# Surrogate-model predictions for materials that may not exist

Task: estimate the ML-r²SCAN result for Co₂PdPt₃ (P4/mmm).
Answer: shear modulus μ 93 GPa

Task: estimate the ML-r2SCAN+U+rVV10 result for a BeMnF₄(011) slab (P2₁/c).
Answer: ionization energy 7.1 eV

Task: estimate the ML-r²SCAN result for AlCr6Sn (I4/mmm).
Answer: estimated energy gap 0.0 eV

Q: What does ML-r2SCAN+rVV10 with HSE06 band edges give for the 1L-WSe₂/Re (101̄0) interface (remark: this method failed a lab check)?
A: The E_c − E_F at the interface is 0.7 eV.

Q: What does ML-r²SCAN give for a Fe₂Ir₂Cu(101̄4) slab (R3̄m)?
A: The E_ads of H₂O (r2SCAN) is -0.6 eV.

Q: What does ML-r2SCAN with HSE06 band edges give for a Li dopant on a Ca site in CaMoO₄ (I4₁/a) (remark: further charges may be stable)?
A: The transition level ε(-1/0) measured from the VBM is 1.0 eV.

Q: What does ML-r2SCAN+rVV10 give for amorphous Sb38Ge16S34Se12 (remark: a learned potential made the glass)?
A: The density ρ is 4.6 g/cm3.

Task: estimate the ML-r²SCAN result for BeGeIrSe₅ (C2/c).
Answer: estimated energy gap 0.0 eV